Estimates for ideal, clean interfaces

ML-predicted r²SCAN+rVV10 predicts that BaNb4O6(001) (P4/mmm) grown on neodymium nitride (100) (Fm-3m) (remark: this method failed a lab check: work of separation) has an interfacial work of separation of 1.49 J/m2.

ML-predicted r²SCAN+rVV10 gives Pm-3m NbIr3(100) on Pm-3n Nb3Sn(100) an interfacial work of separation of 5.46 J/m2.

ML-predicted r²SCAN+rVV10 gives ruthenium(0001) (P63/mmc) grown on actinium(111) (Fm-3m) an interfacial work of separation of 3.32 J/m2.

ML-predicted r²SCAN+rVV10 gives niobium diantimonide (10-1) (C2/m) grown on cesium hexachlorostannate (111) (Fm-3m) (remark: this method failed a lab check: work of separation) an interfacial work of separation of 0.24 J/m2.

ML-predicted r²SCAN+rVV10 predicts that the scheelite-structured lead tungstate (101)–sodium(110) interface (remark: this method failed a lab check: a work of adhesion's change between two substrates) has an interfacial work of separation of 0.84 J/m2.

ML-predicted r²SCAN+rVV10 gives hafnium tritelluride (001) (P21/m) grown on yttrium antimonide (100) (Fm-3m) an interfacial work of separation of 0.52 J/m2.

ML-predicted r²SCAN+rVV10 predicts that lead(111) (Fm-3m) grown on tantalum diarsenide (20-1) (C2/m) has an interfacial work of separation of 1.32 J/m2.

ML-predicted r²SCAN+rVV10 gives Pm-3m ZrRh3(110) on P42/mnm Ti2N(110) an interfacial work of separation of 5.41 J/m2.

ML-predicted r²SCAN+rVV10 predicts that yttrium sesquicarbide (110) (I-43d) grown on TbZn(110) (Pm-3m) has an interfacial work of separation of 2.18 J/m2.

ML-predicted r²SCAN+rVV10 predicts that AgScO2(01-12) (R-3m) grown on SnF3(100) (Fm-3m) has an interfacial work of separation of 0.93 J/m2.

ML-predicted r²SCAN+rVV10 gives potassium(100) (Im-3m) grown on lithium(110) (Im-3m) an interfacial work of separation of 0.37 J/m2.

ML-predicted r²SCAN+rVV10 gives Pm-3m ScAl3(110) on Pm-3m YbPd(110) an interfacial work of separation of 2.41 J/m2.